Predictions of a model fitted to DFT for possibly hypothetical materials (not simulated directly).

crystal; space group; case; functional; remark; result
Se₄V₅; No. 87; (110) surface plane; ML-r²SCAN; -; r2SCAN-calculated chlorine adsorption energy ΔE_Cl -1.16 eV
monolayer SnSe2 on VN(100); -; -; ML-r2SCAN+rVV10; -; rigid work of separation 0.88 J m-2
TiSi₂ in contact with GaN(10-10); -; -; ML-r2SCAN with HSE06 band edges; this method failed a lab check; Schottky barrier height for electrons 0.59 eV
Bi₆Hg₃S₄Se₈; No. 15; -; ML-r²SCAN; -; CBM effective mass 0.265 m0
Tm3Lu3Al8Co2Ge2; Pm; -; ML-r²SCAN; -; ħω_p 2.63 eV
As₂BiSc; No. 123; -; ML-r2SCAN+rVV10; -; predicted energy gap 0.00 eV
Ti in contact with GaP(100); -; -; ML-r²SCAN; -; interfacial energy γ -1.68 J m-2
bcc V; -; dilute solid solution of arsenic; ML-r²SCAN; -; solution energy relative to the elemental solute -1.66 eV
C₁₈Ru₁₂Th₁₁; No. 217; -; ML-r²SCAN; -; predicted energy gap 0.00 eV
GaP/InAs (substrate: ZnSe(001)); -; -; ML-HSE06+SOC; this method failed a lab check; conduction band discontinuity ΔEc (positive if higher in InAs) -0.68 eV
Ba2CoFeO5; Cmc21; -; ML-r2SCAN+U; without LO-TO splitting; highest Γ-point phonon frequency 693 cm⁻¹
CaBi2Al2O7; R32; -; ML-r²SCAN; -; CBM effective mass 0.89 m0